BiNbO4(010) [Pnna] with a ScPt3(111) [Pm-3m] overlayer; ML-r²SCAN+rVV10 with HSE06 band edges (remark: this method failed a lab check); electron barrier 1.5 eV
ScAlN2(010) [Pmc21] [wurtzite (10-10)] with an AlTi4N3(0001) [P63/mmc] overlayer; ML-r²SCAN+rVV10 with HSE06 band edges (remark: this method failed a lab check); electron barrier 1.5 eV
Ru(0001)/ZnAl2O4(001) (spinel structure); ML-r²SCAN+rVV10 with HSE06 band edges; electron barrier 2.7 eV
Al31NbO48 in R3; ML-r²SCANh; predicted band gap 2.2 eV
amorphous In59P41 oxynitride with 20% N; ML-r²SCAN with HSE06's shift (remark: a learned potential made the glass; this method failed a lab check); predicted Tauc gap 3.2 eV
YNi/O-terminated diamond(100) interface; ML-DFT-r2SCAN; interface energy -6.2 J/m²
Ca2Cd3CO7 in R3m; ML-r²SCAN+rVV10; bulk modulus 113 GPa
AuGaTe2 in Ibam; ML-DFT-HSE06; predicted band gap 0.8 eV